# Learned estimates of DFT results for real and hypothetical materials

Task: estimate the ML-r2SCAN+rVV10 result for the (011) surface of C13H22N2O (space group P-1).
Answer: ionization potential 4.93 eV